| crystal | method | remark | electron barrier [eV] |
|---|---|---|---|
| WN/Si (111) metal-semiconductor junction | ML-r²SCAN with HSE06 band edges | this method failed a lab check | 0.3 |